| formula | symmetry | case | functional | remark | result |
|---|---|---|---|---|---|
| Mg2AuTaO6 | P21/m | Ta vacancy | ML-r²SCAN with HSE06 band edges | further charges may be stable | charge-state transition level (0/1-) referenced to the VBM 1.32 eV |
| amorphous Pb82Sc18 oxide | - | - | ML-DFT-r2SCAN | a learned potential made the glass | ε(0) 19.5 |